Predictions of a model fitted to DFT (not calculations):

When the MgAs$_2$O$_6$(110) surface in P4$_2$/mnm is calculated with ML-r2SCAN+rVV10, the VBM depth below vacuum is 8.2 eV. When the Nb$_7$Tb$_8$SbO$_{32}$(101) surface in I4$_1$/amd is calculated with ML-r2SCAN (remark: 4f levels left out), the VBM depth below vacuum is 6.7 eV. We ran ML-r2SCAN+rVV10 on the C$_{13}$H$_{13}$ClN$_2$O(10$\bar{1}$) surface in P$\bar{1}$ and found that its VBM depth below vacuum is 5.2 eV. When the (010) surface of AlBTeAs2S2 in Pc is calculated with ML-r2SCAN+rVV10, the VBM depth below vacuum is 5.4 eV. We ran ML-r2SCAN+rVV10 on the (011) surface of Zn2AuSbO6 in Cccm and found that its VBM depth below vacuum is 6.9 eV. When the PbBaSi$_2$O$_6$(100) surface in P2$_1$ is calculated with ML-r2SCAN, the VBM depth below vacuum is 5.8 eV. When the CrTlAl$_2$K$_2$Se$_6$(01$\bar{1}$5) surface in R$\bar{3}$m is calculated with ML-r2SCAN+rVV10, the VBM depth below vacuum is 4.5 eV. When the SnRb$_2$Te$_3$(11$\bar{1}$) surface in C2/m is calculated with ML-r2SCAN+rVV10, the VBM depth below vacuum is 4.6 eV.